Estimated by a model fitted to DFT

surrogate r²SCAN+rVV10 gives the cubic LaZn(110)/orthorhombic ScGe(001) interface an interface separation energy of 1.93 J/m².
surrogate r²SCAN+rVV10 gives the orthorhombic BaPd(010)/tetragonal CuAl₂(110) interface an interface separation energy of 1.64 J/m².